BaTiO3/CaZrO3 on CaTiO3(001) / an ML model of a dielectric-dependent hybrid + SOC (remark: this method failed a lab check) / barrier height for holes going from BaTiO$_{3}$ to CaZrO$_{3}$: 0.74 eV
hexagonal CrO$_{6}$Ra$_{2}$Ta (space group P6$_{3}$/mmc, hexagonal) / ML-PBEsol+U, on the structure from r2SCAN / electronic contribution to the dielectric constant: 5.41
Hf3Cu4In (space group P4/mmm) / ML-DFT (r2SCAN) / Drude plasma energy ħΩ_p: 3.67 eV
ZnPtSiO5 (space group Ima2) / ML-r2SCAN+rVV10 / estimated E$_{g}$: 1.11 eV